Estimates, from a fitted model

# ML-estimated mean atomic volume [Å³]
Eu2Sr0.4B4.6BrO9 | 12.72
KSrF3 | 18.83
TbCdPt | 21.3
Mn3S4 | 18.64
Br4H8N2Zn | 15.23
RbEr2Si17 | 19.38
InCu3Ir2O9 | 10.75
Al2Cu0.79Zn0.21O4 | 9.41
Cu2NO3 | 11.88
Ca2LaTaS6 | 22.5